Machine-learning estimates.

When a P2/c ScTaO₄(010)/F4̄3m BAs(111)B stack is calculated with ML-r2SCAN+rVV10 with HSE06 band edges, the valence band offset Ev(ScTaO₄) − Ev(BAs) is -4.54 eV. When the interchange of one P atom and one Mg atom in InMgRbP₂ in C2/m (charge: 0) is calculated with ML-r2SCAN+rVV10, the swap energy ΔE_swap for two nearby atoms is 3.11 eV. When a (101)-oriented IrSr₂Ba surface in Cmcm is calculated with ML-RPBE, the H adsorption energy (RPBE) is -0.59 eV. When the SrSnO₃–K₀.₅Na₀.₅Ta₀.₇₅Nb₀.₂₅O₃ heterointerface, pseudomorphic on GdScO₃(001) is calculated with an ML model of a dielectric-dependent hybrid with spin–orbit coupling (remark: this method failed a lab check), the valence band offset Ev(SrSnO₃) − Ev(K₀.₅Na₀.₅Ta₀.₇₅Nb₀.₂₅O₃) is -0.51 eV. When silicon strontium oxynitride glass (Sr/(Si+Sr) = 0.2, N/(N+O) = 0.1) is calculated with ML-DFT-r2SCAN (remark: a learned potential made the glass), the ΔE_form is -2.79 eV atom⁻¹. When amorphous Sb18As17Se65 is calculated with ML-r2SCAN+D3 (remark: a learned potential made the glass), the ΔE_form is -0.08 eV atom⁻¹. We ran an ML model of the study of a defect (r2SCAN+rVV10, against HSE06's band edges, with one trapped carrier's self-interaction removed) on interstitial Li in SiSeS in P21/c (remark: further charges may be stable) and found that its defect formation energy for a midgap Fermi level, minimized over the allowed atomic chemical potentials is 0.64 eV. We ran ML-DFT-r2SCAN on V₄Al₄Sr₃ in Immm and found that its shear modulus μ is 30.1 GPa. When a (010)-oriented CuTb₂Ge₄O₁₂ surface in P1̄ (from the bulk band edges) is calculated with ML-DFT-HSE06 (remark: 4f levels left out), the valence band maximum below the vacuum level is 8.79 eV. We ran ML-DFT-r2SCAN on a (110)-oriented Au₂TaSc surface in P4/mmm and found that its work function is 4.07 eV. We ran ML-DFT-r2SCAN on Al₇O₂₃As₅ in P1 and found that its predicted E_gap is 4.26 eV. When a (010)-oriented MnZn₄O₅ surface in Immm is calculated with an ML model of the study of adsorption in HSE06 (starting from r2SCAN's structures), the energy of adsorption of OH from the Heyd–Scuseria–Ernzerhof (HSE06) functional is 0.87 eV. When a neutral Si vacancy in ScCu4Si2 in Amm2 (Si-rich) is calculated with ML-DFT-r2SCAN, the formation energy E_f is 1.72 eV. When La10Ta7Bi3O37 in Amm2 is calculated with ML-DFT-HSE06, the predicted E_gap is 3.91 eV. We ran ML-DFT-r2SCAN on Sr in dilute solid solution in Mn in I4̄3m and found that its solution energy E_sol (elemental solute reference) is 2.50 eV. When V(Sn) migration in Sn₆La₅ in Cmmm (path: the easiest) is calculated with ML-r2SCAN on a learned potential's paths, the migration barrier is 0.61 eV. When Si(110) with a ZrNi₃ overlayer, with interfacial Ir is calculated with ML-r2SCAN with HSE06 band edges (remark: this method failed a lab check), the electron Schottky barrier is 0.53 eV. We ran ML-DFT (LDA) on a (101̄0)-oriented BiAlO₃ surface in R3m and found that its surface energy is 1.24 J/m2. When MgCu2-type Al₂Eu is calculated with ML-DFT-PBEsol, the intrinsic resistivity at 300 K is 26.7 μΩ-cm. We ran ML-r2SCAN+rVV10 on Al(111) on a MnP-type PtSi(111) substrate (remark: this method failed a lab check) and found that its interfacial work of separation is 2.26 J/m2. We ran an ML model of the study of a defect (r2SCAN+rVV10, against HSE06's band edges, with one trapped carrier's self-interaction removed) on Co on Al's site in Al2GeTe in I-42d (remark: further charges may be stable) and found that its defect formation energy for a midgap Fermi level, minimized over the allowed atomic chemical potentials is 2.90 eV. When NbH2 on c-BN(110) is calculated with ML-r2SCAN with HSE06 band edges (remark: this method failed a lab check), the electron Schottky barrier is 3.19 eV. We ran ML-r2SCAN with HSE06's shift on silicon lanthanum oxynitride glass (La/(Si+La) = 0.35, N/(N+O) = 0.43) (remark: a learned potential made the glass; this method failed a lab check) and found that its predicted band gap energy by the Tauc method is 4.44 eV. When F(O) in Cd₂Na₁₄O₉ in P3̄ is calculated with ML-DFT-HSE06 (remark: further charges may be stable), the (+/0) level relative to the valence band maximum is 2.81 eV. We ran ML-DFT-r2SCAN on a (101̄1)-oriented ZrSi₂N₄ surface in R3̄ and found that its surface energy is 1.96 J/m2. When Sn₃ScF₁₅ in R3̄c (300 K) is calculated with ML-DFT-r2SCAN, the lattice thermal conductivity κl in the absence of isotopic disorder is 2.72 W m⁻¹ K⁻¹. When amorphous Ga64Mg14Sr13Al9 oxide is calculated with ML-DFT-r2SCAN (remark: a learned potential made the glass), the ΔE_form is -2.52 eV atom⁻¹. When an Ia3̄ Pr₂O₃(110)/Immm Rb₂PtS₂(011) stack, coincidence cell 2 is calculated with ML-r2SCAN+rVV10 (remark: this method failed a lab check), the interfacial work of separation is 0.66 J/m2. We ran an ML model of the study of adsorption in HSE06+D4 (starting from r2SCAN's structures) on a (101)-oriented ZrO₂ surface in Pnma and found that its adsorption energy E_ads of OH calculated using HSE06 with the D4 dispersion correction is 1.57 eV. We ran ML-GW (G0W0@r2SCAN) on ZnAg2Po2I6 in P31m and found that its predicted E_gap is 1.76 eV. When the (111) surface of Ba2ZnWO6 in Fm-3m is calculated with ML-DFT-PBEsol, the surface energy is 1.01 J/m2. We ran ML-r2SCAN+rVV10 on Mg₀.₅₅Ga₀.₂₄Si₀.₂₁O₁.₃₃ glass (remark: a learned potential made the glass) and found that its per-atom formation energy is -2.72 eV atom⁻¹.